Please note that all values here are machine-learned estimates of the indicated method's results, not actual calculations or measurements. Some random noise has been added.

Checked the ML-estimated HSE06 binding energy (drop in energy from two distant neutral defects to one neutral pair) for a defect pair in zircon, ZrSiO4 with Ca occupying one Si site next to F at a site normally held by O and got 6.3 eV.
The short answer is that the ML-estimated HSE06 binding energy (energy released when two neutral defects form a neutral pair) for the 1NN complex of Te at a site normally held by O with the Ag interstitial in bixbyite Y2O3 is 0.43 eV.
Modelling Ag substituting for Ga and a single O vacancy side by side in Ga2O3 (C2/m) with ML-estimated HSE06, one finds that the defect binding energy (pair and separate parts all uncharged, positive means bound) is 4.3 eV.
The entry for a pair of adjacent defects in CeO2 (Fm-3m) comprising La at a site normally held by Ce and a single Au interstitial records the ML-estimated HSE06 pairing energy (isolated neutral defects minus neutral pair, positive if bound) as 0.26 eV.
[ML-estimated HSE06] The pair binding strength (energy by which the neutral pair lies below its separate neutral constituents) for the Sr-on-Sn substitution next to the V_Sn defect in rutile SnO2 is about -0.5 eV.
